ML-r²SCAN predicts that SmInSeS (R3m) has a hole mass of 0.308 mₑ. ML-r2SCAN with HSE06 band edges predicts that the $\mathrm{v_{As}}$ defect in monoclinic SrZn$_2$(AsO$_4$)$_2$ (No. 14) (at the defect's most favorable μ limit) (remark: further charges may be stable) has a defect formation enthalpy with the Fermi energy at midgap of 6.61 eV. ML-r2SCAN+rVV10 with HSE06 band edges gives a CaTi$_2$O$_4$ (021) contact on CaO (100) (remark: this method failed a lab check) a Schottky barrier height for electrons of 1.60 eV. ML-HSE06 predicts that monoclinic ordered Ta$_{2.25}$Nb$_{0.75}$Se$_2$ (No. 3) has a predicted band gap E$_g$ of 0.00 eV. ML-r2SCAN+rVV10 predicts that tetragonal Cs$_4$Li$_3$TaAs$_4$(102) (No. 121) has an ionization energy of 2.53 eV. ML-r²SCAN predicts that amorphous Hf–Nb–Ta–O (17.4 at.% Hf, 11.8 at.% Nb, 1.9 at.% Ta and 68.9 at.% O) (remark: a learned potential made the glass) has a zero-frequency dielectric constant of 20.0. ML-r2SCAN+rVV10 predicts that Cu (001) deposited on Bi$_2$O$_3$ (010) (remark: this method failed a lab check) has a reversible work per unit area to separate the interface into two free surfaces of 0.81 J m-2. ML-r2SCAN+rVV10 with HSE06 band edges predicts that F-43m GaP(100) on Pnma SrTa2O6(100) has a hole barrier from GaP into SrTa$_2$O$_6$ of 4.11 eV.